Learned estimates of DFT results (not first-principles results).

Formula, Method, Remark, Barrier height Φ_Bn [eV]
W(110) contact to 1L SnS, ML-r2SCAN+rVV10 with HSE06 band edges, this method failed a lab check, 0.90
VN(100) contact to 1L SnSe₂, ML-r2SCAN+rVV10 with HSE06 band edges, this method failed a lab check, 0.04